Surrogate-model predictions (not simulated directly):

ML-r2SCAN with HSE06 band edges gives interstitial vanadium in BaPbV2O7 (P2_1) (remark: further charges may be stable) a transition level above valence band (+1/0) of 3.16 eV. ML-r2SCAN with HSE06 band edges predicts that the As_Te defect in RhGeTe (Pbca) (remark: further charges may be stable) has a transition level above valence band (+1/0) of 0.07 eV. ML-HSE gives the Br_O defect in 2H-silver aluminate (remark: further charges may be stable) a transition level above valence band (+1/0) of 2.75 eV. ML-DD-RSH-CAM gives the Sb_Se defect in TeSe2 (R-3m) (remark: further charges may be stable) a transition level above valence band (+1/0) of 0.23 eV. ML-r2SCAN with HSE06 band edges gives the V_N defect in Zn3ZrTi2N6 (Cc) (remark: further charges may be stable) a transition level above valence band (+1/0) of 2.49 eV. ML-DD-RSH-CAM predicts that the Zr_La defect in La2Se3 (lanthanum(III) selenide) (C2/m) (remark: further charges may be stable) has a transition level above valence band (+1/0) of 2.11 eV. ML-HSE gives the O_As defect in AlAs (aluminum arsenide) (F-43m) (remark: further charges may be stable) a transition level above valence band (+1/0) of 0.90 eV. ML-HSE predicts that Ba on K's site in K2TiO3 (Cmcm) (remark: further charges may be stable) has a transition level above valence band (+1/0) of 4.50 eV. ML-HSE predicts that the La_Ba defect in BaIn2O4 (P2_1/c) (remark: further charges may be stable) has a transition level above valence band (+1/0) of 2.70 eV. ML-HSE predicts that Cl on S's site in Cu2B2SeS3 (C2) (remark: further charges may be stable) has a transition level above valence band (+1/0) of 1.82 eV. ML-DD-RSH-CAM predicts that the Sc_Zn defect in SrZnPF (P4/nmm) (remark: further charges may be stable) has a transition level above valence band (+1/0) of 1.82 eV. ML-r2SCAN with HSE06 band edges gives the Ni_Mg defect in Mg2SiS4 (Pnma) (remark: further charges may be stable) a transition level above valence band (+1/0) of 0.55 eV.